Machine-learning estimates, not calculations

| Formula | Theory | Remark | Work of separation [J/m²] |
|---|---|---|---|
| ZnTiO3(10−14) covered by Be(0001) | estimated r2SCAN+rVV10 | this method failed a lab check: a work of adhesion's change between two substrates | 1.39 |
| cubic BaZrO3(100) on top of cubic CsBr(110) | estimated r2SCAN+rVV10 | - | 0.64 |
| P4/mmm TiAl(110) on P6/mmm YCo5(0001) | estimated r2SCAN+rVV10 | - | 4.08 |
| cubic Mo3Si(100) on top of cubic YbHg(100) | estimated r2SCAN+rVV10 | - | 2.7 |
| Pmmn Cu3Al(021) on Fd-3m Ge(111) | estimated r2SCAN+rVV10 | this method failed a lab check: work of separation | 2.07 |
| orthorhombic CaZrO3(010) on top of cubic Li2S(110) | estimated r2SCAN+rVV10 | - | 1.22 |
| hexagonal AlB2(10-12) on top of hexagonal Pt2Ge(10-11) | estimated r2SCAN+rVV10 | - | 3.86 |
| cubic ZrMo2(111) on top of cubic Cu(100) | estimated r2SCAN+rVV10 | - | 3.99 |
| TiO2(101) (P4_2/mnm) on top of rhombohedral KErS2(10-14) | estimated r2SCAN+rVV10 | - | 0.65 |
| P4132 Ta3Al2C(110) on Fm-3m ZrO2(110) | estimated r2SCAN+rVV10 | this method failed a lab check: work of separation | 2.4 |
| cubic TiW(110) [bcc (110)] on top of tetragonal Ti3Ge(110) | estimated r2SCAN+rVV10 | - | 3.82 |
| rhombohedral PtCoO2(01-12) on top of tetragonal TbAsO4(100) | estimated r2SCAN+rVV10 | this method failed a lab check: work of separation | 1.23 |
| hexagonal Ti2GaN(0001) on top of tetragonal ZnP2(001) | estimated r2SCAN+rVV10 | this method failed a lab check: work of separation | 2.78 |
| orthorhombic Li2PdO2(001) on top of orthorhombic PdSe2(001) | estimated r2SCAN+rVV10 | - | 0.43 |
| orthorhombic GeSe(001) on top of cubic ZnS(110) | estimated r2SCAN+rVV10 | - | 0.42 |
| Al-ended AlB2(0001) covered by Ni(001) | estimated r2SCAN+rVV10 | this method has passed no lab check, and failed one on pairs that react | 5.22 |
| tetragonal Pt2Si(112) on top of cubic LiI(100) | estimated r2SCAN+rVV10 | this method failed a lab check: work of separation | 0.56 |
| Cr(110) on Al-ended Ti2AlN(0001) (211 MAX structure) | estimated r2SCAN+rVV10 | this method has passed no lab check, and failed one on pairs that react | 3.74 |
| monoclinic Sr2Ru3O10(10-1) on top of cubic NbRh3(100) | estimated r2SCAN+rVV10 | - | 4.55 |
| cubic ZrRh3(111) on top of hexagonal BeO(0001)A | estimated r2SCAN+rVV10 | this method failed a lab check: work of separation | 2.04 |
| cubic SrTiO3(100) on top of rhombohedral SbI3(01-12) | estimated r2SCAN+rVV10 | - | 0.44 |
| hexagonal Pd2Ge(10-10) on top of tetragonal K2HgO2(110) | estimated r2SCAN+rVV10 | this method failed a lab check: work of separation | 1 |
| cubic Nb(111) on top of tetragonal Sn(100) | estimated r2SCAN+rVV10 | - | 3.03 |
| cubic PaIr3(110) on top of monoclinic TaSe3(001) | estimated r2SCAN+rVV10 | - | 2.33 |
| NaTaO3(010) covered by Re(0001) | estimated r2SCAN+rVV10 | this method failed a lab check: a work of adhesion's change between two substrates | 0.73 |
| tetragonal MoO2(001) on top of tetragonal InBi(001) | estimated r2SCAN+rVV10 | - | 1.04 |
| P63/mmc Mg(0001) on P6/mmm CoSn(10-10) | estimated r2SCAN+rVV10 | - | 2.18 |
| tetragonal FePd(101) on top of hexagonal Si3N4(10-10) | estimated r2SCAN+rVV10 | this method failed a lab check: work of separation | 2.46 |
| P-421c Pd4Se(100) on R-3c Al6Ge5(10-11) | estimated r2SCAN+rVV10 | this method failed a lab check: work of separation | 3.78 |
| hexagonal ZrNi3(10-11) on top of hexagonal RhTe(10-11) | estimated r2SCAN+rVV10 | - | 3.07 |
| tetragonal Ta2Ni(110) on top of tetragonal NbPd3(112) | estimated r2SCAN+rVV10 | - | 4.7 |
| rhombohedral PdCoO2(01-12) on top of cubic CoSi(110) | estimated r2SCAN+rVV10 | - | 2.41 |